Machine-learning estimates, not calculations

According to ML-estimated DFT-HSE06, a Si vacancy defect paired with Sr replacing Si (v(Si)–Sr(Si)) in O4SiZr [I4_1/amd] has an association energy ((Sr(Si)–v(Si))⁶⁻ formed from Sr(Si)²⁻ + v(Si)⁴⁻, energy cost of separating the pair) of -1.38 eV.
According to surrogate DFT-HSE06, H in an interstitial position paired with Te replacing O (H(i)–Te(O)) in monoclinic O2Zr [P2_1/c] has an association energy (Fermi level in the middle of the gap, energy cost of separating the pair) of 0.43 eV.
According to ML-predicted DFT-HSE06, Li replacing Si paired with Fe replacing Si (Li(Si)–Fe(Si)) in alpha-quartz O2Si has an association energy ((Fe(Si)–Li(Si))⁴⁻ formed from Fe(Si)⁻ + Li(Si)³⁻, energy cost of separating the pair) of -1.99 eV.
At the ML-predicted DFT-HSE06 level, Nb on W's site next to Nb on W's site in 2H-WSe2 [P63/mmc] shows an association energy ((Nb(W)–Nb(W))²⁻ formed from Nb(W)⁻ + Nb(W)⁻, energy cost of separating the pair) of -0.55 eV.